Estimated by a model fitted to DFT

compound  symmetry  case  method  result
4H-SiC  -  S on Si's site next to Zn on Si's site  estimated HSE06  binding energy (positive if they attract) (S_Si(+2) + Zn_Si(-1) → S_Si–Zn_Si(+1)) 1.28 eV
beta-Si3N4  -  complex of gallium substituting for silicon and a beryllium atom at an interstitial site  ML-estimated HSE06  binding energy of the neutral pair 3.37 eV
Si2N2O  Cmc21  complex of barium at a silicon site and fluorine in place of one oxygen atom  estimated HSE06  complex binding energy for total charge +1 2.01 eV
α-Al2O3  -  lithium interstitial beside tantalum replacing an aluminum atom  estimated HSE06  binding energy associated with Ta_Al(+1) + Li_i(+1) → Ta_Al–Li_i(+2) -0.26 eV
HfZrO4  Pc  La_Zr-Lu_Zr pair, an ordered alloy  ML-estimated HSE06  binding energy, neutral complex from neutral partners 0.79 eV
baddeleyite (ZrO2)  -  nearest-neighbour pair of C substituting for Zr and one Y atom in place of a host Zr atom  surrogate HSE06  energy gain upon C_Zr(0) + Y_Zr(-1) → C_Zr–Y_Zr(-1) 0.55 eV
cubic InP  F-43m  1NN complex of the Al-on-In substitution with Ti at a site normally held by In  estimated HSE06  pair binding energy at total charge +1 -0.05 eV
bixbyite Y2O3  -  complex of one P atom in place of a host O atom and one O atom in an interstitial position at nearest-neighbour separation  ML-estimated HSE06  complex binding energy with E_F at mid-gap 2.61 eV